At the ML-hybrid DFT (HSE06) level, Ni6O8Ta (space group Fm-3m) shows a predicted band gap of 0.5 eV.